Surrogate-model predictions for materials that may not exist (not simulated directly):

With ML-r²SCAN, we obtain for Al in Ir at 400 K a free energy of grain boundary segregation of -0.3 eV.
With ML-r²SCAN, we obtain for P solute in Co at 600 K a free energy of grain boundary segregation of -0.9 eV.
Calculations on Pd solute in Mo at 550 K with ML-r²SCAN yield a free energy of grain boundary segregation of -1.2 eV.
Calculations on Sn solute in Ti at 800 K with ML-r²SCAN yield a free energy of grain boundary segregation of -0.2 eV.
Calculations on Te solute in Pt at 600 K with ML-r²SCAN yield a free energy of grain boundary segregation of -0.8 eV.
Calculations on Tl solute in Ir at 600 K with ML-r²SCAN yield a free energy of grain boundary segregation of -1.1 eV.
Calculations on Pd solute in Al at 400 K with ML-r²SCAN yield a free energy of grain boundary segregation of -0.4 eV.
Calculations on Mn solute in Pd at 400 K with ML-r²SCAN yield a free energy of grain boundary segregation of 0.0 eV.